# A fitted model's guesses for known or invented materials (not calculations)

- AcHgIn (P6$_{3}$mc): ML-r2SCAN, quasi-harmonic to first order mean linear thermal expansion at 300 K by r2SCAN 15.3 10⁻⁶/K